* a-Mg₂₁.₂Si₁₅.₃Sr₈.₆O₄₃.₉N₁₁: an ML model of a learned potential density 3.24 g/cm³
* amorphous arsenic-selenium-sulfur (38 at.% As, 11 at.% Se and 51 at.% S): an ML model of a learned potential density 3.18 g/cm³
* amorphous germanium-antimony-selenium-sulfur (22 at.% Ge, 24 at.% Sb, 41 at.% Se and 13 at.% S): an ML model of a learned potential density 4.63 g/cm³
* amorphous Si60Y25La15 oxynitride with 36% N: an ML model of a learned potential density 4.09 g/cm³
* amorphous arsenic-antimony-selenium (17 at.% As, 27 at.% Sb and 56 at.% Se): an ML model of a learned potential density 4.88 g/cm³
* amorphous silicon-tellurium-sulfur (8 at.% Si, 6 at.% Te and 86 at.% S): an ML model of a learned potential density 2.18 g/cm³
* a-Al₂₀.₂Si₇.₁La₆.₇Sr₅.₆O₆₀.₃: an ML model of a learned potential density 3.70 g/cm³
* a-Sr₂₆Si₁₂.₈Al₃.₈O₅₇.₄: an ML model of a learned potential density 3.86 g/cm³
* amorphous silicon-tellurium (49 at.% Si and 51 at.% Te): an ML model of a learned potential density 4.06 g/cm³
* a-Si₃₂.₆Ta₂.₆Ti₁.₉O₃₇.₇N₂₅.₂: an ML model of a learned potential density 3.11 g/cm³
* amorphous Sb56Mg44 oxynitride with 39% N: an ML model of a learned potential density 4.51 g/cm³
* amorphous arsenic-antimony-sulfur-oxygen (30 at.% As, 6 at.% Sb, 34 at.% S and 30 at.% O): an ML model of a learned potential density 3.34 g/cm³
* amorphous Si52Sr36Al12 oxynitride with 11% N: an ML model of a learned potential density 3.32 g/cm³
* a-Si₁₄.₁Sc₁₂.₉Al₉.₈Mg₂.₄O₅₂.₉N₇.₉: an ML model of a learned potential density 3.04 g/cm³
* a-Ta₁₇.₅Si₇.₆Sr₇.₉O₆₆.₉: an ML model of a learned potential density 5.65 g/cm³
* a-Si₁₄.₂Al₉.₇Sr₉.₃Ta₄.₁O₆₂.₆: an ML model of a learned potential density 3.68 g/cm³
* amorphous hafnium-arsenic-tellurium-selenium (20 at.% Hf, 6 at.% As, 14 at.% Te and 60 at.% Se): an ML model of a learned potential density 5.06 g/cm³
* amorphous S13Si14Ga8Se65: an ML model of a learned potential density 3.49 g/cm³
* amorphous Si50Sc31Y12La7 oxynitride with 6% N: an ML model of a learned potential density 3.49 g/cm³
* amorphous Si35Mg29Ta24Al12 oxynitride with 20% N: an ML model of a learned potential density 4.35 g/cm³
* amorphous germanium-arsenic-tellurium-selenium (25 at.% Ge, 25 at.% As, 29 at.% Te and 21 at.% Se): an ML model of a learned potential density 4.81 g/cm³
* amorphous Si74Mg18Y8 oxide: an ML model of a learned potential density 2.54 g/cm³
* a-Al₁₇.₃Si₁₅.₇Ta₆.₃O₃₆.₅N₂₄.₃: an ML model of a learned potential density 3.95 g/cm³
* amorphous Al78Si14Sr8 oxide: an ML model of a learned potential density 2.97 g/cm³
* amorphous S60Ta40 oxide: an ML model of a learned potential density 4.41 g/cm³
* amorphous germanium-antimony-selenium (37 at.% Ge, 9 at.% Sb and 54 at.% Se): an ML model of a learned potential density 4.71 g/cm³
* a-Si₂₈.₉Y₁₀.₂O₃₆.₅N₂₄.₄: an ML model of a learned potential density 3.42 g/cm³
* a-Si₁₈.₃Sr₁₂.₈Al₇.₈O₆₁.₁: an ML model of a learned potential density 3.20 g/cm³
* a-Al₂₇.₆Si₅.₈La₅.₄O₆₁.₂: an ML model of a learned potential density 3.43 g/cm³
* a-Si₂₂.₅Mg₁₄.₅Ti₁.₁O₆₁.₈: an ML model of a learned potential density 2.50 g/cm³
* amorphous germanium-silicon-antimony-selenium (32 at.% Ge, 7 at.% Si, 16 at.% Sb and 45 at.% Se): an ML model of a learned potential density 4.63 g/cm³
* amorphous silicon-tellurium-selenium (14 at.% Si, 16 at.% Te and 70 at.% Se): an ML model of a learned potential density 4.02 g/cm³